Compound & Symmetry & Case & Theory & Remark & Result \\
\hline
Rb3LaAg3Sb2 & P-1 & - & ML-r²SCAN & - & free-carrier plasma frequency 1.6 eV \\
Li8SbNb7O24 & R3 & diffusion of interstitial lithium, ion charge: 1, path: the easiest & ML-HSE06 on a learned potential's paths & - & activation energy for migration 0.8 eV \\
interface of AlAs0.25P0.75 with CdS0.6875Te0.3125, coherently strained to (001)-oriented InP & - & - & ML-HSE06 + SOC & this method failed a lab check & CBO (CdS0.6875Te0.3125 − AlAs0.25P0.75) -0.3 eV \\
Mg4ZnS5 (310) & I4/m & - & ML-r²SCAN & - & E_vac − E_VBM 5.6 eV \\
1L ZrS3 in contact with HfTe2 & - & - & ML-r2SCAN+rVV10 & - & work of separation without relaxation 0.3 J/m² \\
PPd & P4/nmm & - & ML-r²SCAN & - & incompressibility 135 GPa \\
In3As3Pb3O16 & P4_2/mmc & - & ML-r²SCAN & - & high-frequency dielectric constant ε_∞ 4.3 \\
amorphous Ge28Si14Se58 & - & - & an ML model of a learned potential & - & dens. 4.0 g/cc \\
Pt3Cr on amorphous ZrO2 & - & - & ML-r²SCAN & a learned potential made the glass & ideal work of separation with unrelaxed surfaces 2.1 J/m² \\
Te2NbRh9 & P4/mmm & neutral Nb vacancy, Nb-rich & ML-r²SCAN & - & defect formation enthalpy ΔH_f 3.6 eV \\
Mg2ZrAg3 & P4/mmm & - & ML-r²SCAN & - & rigidity modulus 31 GPa \\
Cs4NaAgBi2 & C2/m & - & ML-r²SCAN & - & formation enthalpy -0.5 eV per atom \\
monoclinic dysprosium niobate & - & - & ML-r²SCAN & - & isotropic average of the lattice thermal conductivity tensor at room temperature without isotopic disorder (phonon Boltzmann equation, r2SCAN meta-GGA) 5 W/mK \\
C12H10Ho2O16 & P-1 & - & ML-r2SCAN+rVV10 & - & incompressibility 47 GPa \\
1L SnSe2 in contact with Ru (0001) & - & - & ML-r2SCAN+rVV10 & - & work of separation without relaxation 5.2 J/m² \\
hafnium tin carbide (10-10) & P6_3/mmc & - & ML-r²SCAN & - & vacuum work function 3.7 eV \\